Machine-learning estimates, not calculations

α-Al2O3 (space group R-3c), complex of interstitial manganese and interstitial manganese
functional: ML-estimated HSE06
binding energy with pair and constituents neutral: 1.08 eV

BN (space group F-43m), K_B-Zr_B pair
functional: ML-HSE06
fixed-charge binding energy (q = -2): 1.02 eV